# Approximate values from a learned model (not simulated directly)

| Compound | Space group | Functional | Static relative permittivity |
|---|---|---|---|
| triclinic Cs2Pd(SO4)2 | P-1 | ML-r2SCAN | 5.08 |
| orthorhombic Ba2InSbTe5 | Pnma | ML-r2SCAN+rVV10 | 27.0 |
| orthorhombic CsICl | Fmm2 | ML-HSEsol | 7.1 |
| monoclinic Pb2FeNbO6 | P2_1/m | ML-r2SCAN+U, with HSE06's ε∞ | 97 |
| monoclinic NaLa2RuO6 | P2_1/c | ML-r2SCAN | 21.7 |
| orthorhombic Ca2MnF6 | Cmce | ML-r2SCAN | 8.1 |
| triclinic Ca5Mn2P7 | P-1 | ML-r2SCAN | 19.7 |
| AgLi3Be2F8 | Pmma | ML-r2SCAN | 7.3 |
| SrB2O4 | Pbcn | ML-r2SCAN+rVV10 | 6.7 |
| cubic AgSnBi5S9 | F-43m | ML-r2SCAN and r2SCAN+rVV10 | 37.8 |
| monoclinic Mg2ScAl3Se3O14 | C2/c | ML-r2SCAN | 8.6 |
| KRa2IO6 | Fm-3m | ML-r2SCAN | 13.5 |
| monoclinic SrBi2O4 | C2/m | ML-r2SCAN+U and HSE06 | 18.6 |
| monoclinic TiH6CN4O | P2_1/c | ML-r2SCAN | 8.7 |
| Nb6VPO20 | P2/c | ML-r2SCAN and HSE06 | 40.1 |
| triclinic Cu2HgGeTePdS5 | P-1 | ML-r2SCAN | 16.2 |
| orthorhombic La2(CN2)NBr | Cmmm | ML-r2SCAN | 16.2 |
| orthorhombic Ca3Ti4Fe3Cl3O13 | I222 | ML-r2SCAN+U+rVV10, with HSE06's ε∞ | 23.1 |
| monoclinic Ag3In2GaSe6 | C2 | ML-r2SCAN and r2SCAN+rVV10 | 11.1 |
| orthorhombic Li2Zr2O5 | Ccc2 | ML-HSE06 | 15.3 |
| monoclinic CaPa6O16 | Cm | ML-r2SCANh | 27.7 |
| monoclinic Na2Nd2Ge2Se5S2 | P2_1/c | ML-r2SCAN+rVV10 and PBEsol | 14.0 |
| tetragonal WTiCoO6 | P4_2nm | ML-r2SCAN+U and HSE06 | 46.6 |
| rhombohedral LaMg3As3 | R-3 | ML-r2SCAN | 17.2 |